The numbers that follow are not calculations or measurements: all are machine-learned estimates of what the specified method would give. Some random noise has been added.

Applied to one Mo atom in an interstitial position at the plane of contact between ScIr2 and SiGe(110) (remark: an idealized interface), ML-estimated r2SCAN gives the interface segregation energy (referenced to the dopant inside the semiconductor, negative if the best interface site attracts it) as -1.5 eV.
In the case of the Fe-on-Zr substitution directly beside Cr occupying one Zr site in HfZrO4 (Pc) (remark: all defects neutral), the defect-defect binding energy from ML-estimated HSE06 is 1.2 eV.
For reference, the ML-estimated HSE06 neutral binding energy (referenced to the two isolated neutral defects, positive if pairing is favoured) for one Co atom in an interstitial position paired with substitutional Sc on the Ti site at nearest-neighbour distance in anatase TiO2 is 3.0 eV.
ML-estimated HSE06 puts the pairwise binding energy for the nearest-neighbour pair of the Ru-on-Ga substitution and the Re-on-Ga substitution in zinc-blende GaAs (remark: all defects neutral) at 0.5 eV.
The entry for the Se_Si substitutional defect at the HfGe2/Si(001) interface (remark: an idealized interface) records the ML-estimated r2SCAN segregation energy as -2.39 eV.
With ML-estimated HSE06, the binding energy for the nearest-neighbour configuration of Sr occupying one W site and the P-on-Se substitution in monolayer WSe2 (remark: all defects neutral) is 0.4 eV.
The ML-estimated r2SCAN number for the segregation energy (negative when the best interface site is more stable than a site inside the semiconductor) of the Pt interstitial at the plane of contact between Yb (fcc) and SiGe(001) (remark: an idealized interface) is about -3.5 eV.
The ML-estimated HSE06 prediction for the defect binding energy (pair and separate parts all uncharged, positive means bound) of a defect pair in SiGe, ordered as zinc blende (the real alloy is random) with vanadium substituting for Si next to the Ba-on-Si substitution is about 1.71 eV.
Note that the ML-estimated r2SCAN+rVV10 work of separation (relaxed, with the impurity staying on whichever surface gives the lower energy) for the Sb(0001)/TiO2(110) (rutile structure) interface after the addition of S at a coverage of 2.00 ML (remark: this method failed a lab check: a work of adhesion's change between two substrates) is 0.48 J/m2.
We consider the H interstitial sitting between the ZrW2 (relaxed from COD 1540828) film and the Si(110) surface (remark: an idealized interface), for which the ML-estimated r2SCAN interface segregation energy (lowest-energy interface site minus semiconductor bulk site) is about -1.28 eV.
ML-estimated r2SCAN puts the minimum segregation energy (interface minus semiconductor interior, at the most favourable site) for a substitutional As atom at the interface of Ge(001) with an overlayer of Ir (fcc) (remark: an idealized interface) at -1.6 eV.
As for an interface holding 10.7 atoms/nm² of Mn between Co(0001) and rutile-type TiO2(101) (remark: this method failed a lab check: a work of adhesion's change between two substrates), the relaxed separation work (lower of the values for leaving the impurity on the film or on the substrate) with ML-estimated r2SCAN+rVV10 comes out at 1.5 J/m2.
Based on ML-estimated r2SCAN, the film-substrate work of separation (including relaxation, with the impurity remaining on the surface where it is more stable) for the Ag(001)/quartz-type SiO2(0001) stack with 9.7 atoms/nm² of Cl between the layers (remark: not checked against measurements) is estimated at 0.0 J/m2.
Modelling the Ag interstitial at the buried interface of IrSi-covered SiGe(001) (remark: an idealized interface) with ML-estimated r2SCAN, one finds that the interfacial dopant segregation energy is -1.4 eV.
The predicted neutral complex binding energy for a pair of adjacent defects in InGaAs2 comprising Se occupying one As site and P at a site normally held by In, using ML-estimated HSE06, is 0.4 eV.
